According to ML-r²SCAN with HSE06 band edges, the point defect v(O) in LaSc₇O₁₂ (space group C2/c) (remark: further charges may be stable) has a (+/0) defect level above the top of the valence band of 4.12 eV.
According to ML-r²SCAN+rVV10, amorphous Zr45Hf41Si14 oxide (remark: a learned potential made the glass) has a formation energy E_f of -3.58 eV per atom.
At the ML-PBEsol with spin–orbit coupling level, Ba₈AuGa₂ (space group C2/m) shows an intrinsic resistivity at 300 K of 208 μΩ·cm.
At the ML-r²SCAN level, GeTa₂S₄ (space group C2) shows an estimated band-gap energy of 0.00 eV.
At the ML-r²SCAN level, Sr3Sb2O8 (space group C2/c) shows a hole eff. mass of 6.8 m_0.
At the ML-r²SCAN+rVV10 level, AgMg(110) on Al-ended Ti2AlC(0001) (211 MAX structure) (remark: this method failed a lab check) shows a W_sep of 2.08 J/m^2.
According to ML-r²SCAN+rVV10 with HSE06 band edges, K(110) on Zr-ended CaZrO3(010) (orthorhombic perovskite structure) has an n-type Schottky barrier of 0.71 eV.
At the ML-r²SCAN level, Rb₅MgCl₃O₁₄ (space group Pm) shows an electron effective mass of 0.64 m_0.